Estimates, from a fitted model

# ML-estimated thermal expansion coefficient α [ppm/K]; ML-estimated incompressibility [GPa]; ML-estimated heat conductivity [W/mK]
Co2N0.65Ge0.0675Sn0.2025 13.2 204 2.91
SrSi0.69Ag3.31 18.5 65 34.5
Cs3Na2Li4N3 27.2 22.0 1.46
Mo0.8V0.2 (Im-3m) 6.1 243 125
Ti6ZnCoC4 9.2 173 13.0
Hg3Sb2 20.3 37.8 5.1
Cs2CaO2 22.5 35.5 1.12
Ho2Bi2Sb 14.1 61 11.3